Surrogate-model predictions

With estimated r²SCAN+rVV10, we obtain for Pnnm PtO2(010) on Pnma SrSnO3(001) a W_sep of 3.02 J m⁻². With estimated r²SCAN+rVV10, we obtain for an Au(110)/CoSn₂(101) junction a W_sep of 2.03 J m⁻². Calculations on P63/mmc Ru(10-11) on I4/mcm Hf2Ge(112) with estimated r²SCAN+rVV10 yield a W_sep of 4.58 J m⁻². With estimated r²SCAN+rVV10, we obtain for Fm-3m NdTe(100) on Cmcm Pd3Te2(010) a W_sep of 1.57 J m⁻². With estimated r²SCAN+rVV10, we obtain for a GaAs(111)B/CdCl₂(0001) junction a W_sep of 0.22 J m⁻². Calculations on a ZrIr₃(100)/Cu₂ZnSnSe₄(001) junction with estimated r²SCAN+rVV10 (remark: this method failed a lab check: work of separation) yield a W_sep of 2.96 J m⁻². Calculations on an As(0001)/PtSb(101̄0) junction with estimated r²SCAN+rVV10 yield a W_sep of 0.45 J m⁻². Calculations on a ZrGeO₄(112)/Zr₂N₂S(0001) junction with estimated r²SCAN+rVV10 yield a W_sep of 2.72 J m⁻². With estimated r²SCAN+rVV10, we obtain for a Sr(0001)/BaMoO₄(101) junction (remark: this method failed a lab check: work of separation) a W_sep of 0.82 J m⁻². With estimated r²SCAN+rVV10, we obtain for P4/mmm TiAl(101) on I4/mmm Gd2BiO2(101) a W_sep of 1.76 J m⁻². With estimated r²SCAN+rVV10, we obtain for an Ag₂GeO₃(001)/Y₂Ti₂O₇(100) junction a W_sep of 1.42 J m⁻². Calculations on a CaGeN₂(110)/TlErS₂(0001) junction with estimated r²SCAN+rVV10 yield a W_sep of 0.39 J m⁻². Calculations on a SrMg(100)/Cs₂HgO₂(001) junction with estimated r²SCAN+rVV10 (remark: this method failed a lab check: work of separation) yield a W_sep of 1.01 J m⁻². With estimated r²SCAN+rVV10, we obtain for a NbB₂(0001)/Ta₄N₅(100) junction a W_sep of 3.86 J m⁻². With estimated r²SCAN+rVV10, we obtain for Fm-3m ScB12(110) on Fm-3m Yb(100) a W_sep of 3.18 J m⁻². With estimated r²SCAN+rVV10, we obtain for a Pt₃Ge₂(100)/TiGe₂(111) junction a W_sep of 2.98 J m⁻². With estimated r²SCAN+rVV10, we obtain for a ZnAl₂O₄(100)/ScF₃(100) junction a W_sep of 2.49 J m⁻². With estimated r²SCAN+rVV10, we obtain for a ZrSi(010)/cubic TaN(100) junction a W_sep of 2.38 J m⁻². With estimated r²SCAN+rVV10, we obtain for a LaH₂(111)/Sc₂O₂S(0001) junction (remark: this method failed a lab check: work of separation) a W_sep of 0.9 J m⁻². With estimated r²SCAN+rVV10, we obtain for R-3m B6O(10-11) on I41/amd TbVO4(110) a W_sep of 2.15 J m⁻². Calculations on an AgMg(110) coating on LaScO₃(010) with estimated r²SCAN+rVV10 (remark: this method failed a lab check: a work of adhesion's change between two substrates) yield a W_sep of 1.55 J m⁻². With estimated r²SCAN+rVV10, we obtain for P63/mmc Nb2AlC(0001) on I-42d ZnGeP2(101) (remark: this method failed a lab check: work of separation) a W_sep of 3.25 J m⁻². With estimated r²SCAN+rVV10, we obtain for a Ti₂AlC(0001)/TiRu(110) junction a W_sep of 4.73 J m⁻². With estimated r²SCAN+rVV10, we obtain for a CaF₂(110)/SnO(001) junction a W_sep of 0.29 J m⁻².